Machine-learning estimates, not calculations

1. beta-Ga2O3 in C2/m, nearest-neighbor pair of tantalum substituting for gallium and sulfur substituting for oxygen: surrogate HSE06 neutral complex dissociation energy -0.06 eV
2. diamond cubic Si, interstitial Na atom adjacent to substitutional Ru on the Si site: estimated HSE06 equilibrium binding energy at mid-gap 0.09 eV
3. wurtzite AlN, S-on-N substitution in the first coordination shell of one Cl atom in place of a host N atom: ML-estimated HSE06 binding energy (positive if they attract) (Cl_N(+1) + S_N(+1) → Cl_N–S_N(+2)) -0.39 eV
4. wurtzite ZnO in P63mc, Al at a site normally held by Zn in the first coordination shell of an extra C atom between lattice sites: estimated HSE06 binding energy (Fermi level at the conduction band's bottom) 0.07 eV
5. bixbyite In2O3, 1NN complex of the Sn_In substitutional defect with Ca on the In sublattice: estimated HSE06 binding energy for all-neutral constituents 2.46 eV
6. fluorite CaF2, B on Ca's site next to a vacancy of Ca: surrogate HSE06 complex binding energy with E_F at the conduction band's bottom -0.67 eV
7. rutile SnO2, P_Sn substitutional defect with the Sn_i defect as its nearest neighbour: ML-estimated HSE06 binding energy (positive if they attract) (P_Sn(+1) + Sn_i(+2) + 2 e⁻ → P_Sn–Sn_i(+1)) 1.58 eV
8. monoclinic HfO2, S on the O sublattice and substitutional P on the Hf site on neighbouring sites: estimated HSE06 binding energy (positive if they attract) (P_Hf(+1) + S_O(+2) → P_Hf–S_O(+3)) 1.39 eV
9. cuprite Cu2O, single Be atom replacing Cu as a nearest neighbour of Co at an interstitial site: ML-predicted HSE06 fixed-charge binding energy (q = 0) 1.02 eV
10. tetragonal SrTiO3, N_O-N_O pair: ML-HSE06 equilibrium binding energy at the host's own trapped hole's level -1.71 eV
11. rhombohedral LaAlO3, nearest-neighbor pair of Ti in place of one Al atom and Ba on the Al site: estimated HSE06 binding energy for E_F pinned at mid-gap 0.34 eV
12. crystalline InGaZnO4, with Ga and Zn ordered in rows, Al on In's site next to As on In's site: surrogate HSE06 binding energy associated with Al_In(0) + As_In(0) → Al_In–As_In(0) 0.11 eV
13. bulk hexagonal BN, complex of a vacant N site and an extra, interstitial Fe atom: ML-predicted HSE06 fixed-charge binding energy for v_N(0) + Fe_i(+1) → v_N–Fe_i(+1) 2.69 eV
14. monoclinic ZrO2, Ga at a Zr site paired with P at a Zr site: ML-HSE06 binding energy (positive if they attract) (Ga_Zr(-1) + P_Zr(-1) → Ga_Zr–P_Zr(-2)) 0.26 eV
15. 4H-SiC in P63mc, substitutional N on the Si sublattice next to a S atom occupying a C site: ML-HSE06 neutral-state association energy 3.06 eV
16. zinc-blende ZnS in F-43m, Li_Zn substitution beside Ga in place of one Zn atom: ML-predicted HSE06 pair binding energy for a Fermi level at mid-gap 0.51 eV